Estimated by a model fitted to DFT

bixbyite indium oxide [Ia-3, No. 206], cobalt interstitial complexed with tungsten at the indium position (Co_i–W_In) / ML-HSE06 / binding energy (positive if they attract) (W_In(+3) + Co_i(+1) + 2 e⁻ → W_In–Co_i(+2)) -0.43 eV
zincblende Si0.5Ge0.5 [F-43m, No. 216], nitrogen interstitial complexed with boron at the silicon position (N_i–B_Si), an ordered alloy / surrogate HSE06 / binding energy (positive if they attract) (B_Si(-1) + N_i(0) → B_Si–N_i(-1)) 0.44 eV
α-quartz GeO2 [P3121], Ta on Ge's site next to a vacancy of O / ML-estimated HSE06 / binding energy (positive if they attract) (Ta_Ge(+1) + v_O(0) → Ta_Ge–v_O(+1)) -0.34 eV
HfO2 [Pca21], K on Hf's site next to Sr on Hf's site / estimated HSE06 / binding energy (positive if they attract) (Fermi level at the conduction band's bottom) -0.67 eV
quartz (silica) [P3_221, No. 154], vanadium interstitial complexed with tin at the silicon position / surrogate HSE06 (remark: shallow levels aren't counted) / transition level above valence band (-1/-2) 7.74 eV
C (carbon) [Fd-3m, No. 227], beryllium interstitial complexed with substitutional nitrogen (Be_i–N_C) / ML-HSE06 / binding energy (positive if they attract) (N_C(0) + Be_i(0) → N_C–Be_i(0)) 2.61 eV
ordered Hf0.5Zr0.5O2 [Pc, No. 7], tungsten at the zirconium position complexed with manganese at the zirconium position (W_Zr–Mn_Zr), an ordered alloy / surrogate HSE06 (remark: shallow levels aren't counted) / transition level above valence band (+1/0) 2.42 eV
4H-silicon carbide, antimony at the carbon position complexed with nitrogen at the carbon position (Sb_C–N_C) / ML-HSE06 / binding energy (positive if they attract) (N_C(+1) + Sb_C(+1) + 2 e⁻ → N_C–Sb_C(0)) 0.56 eV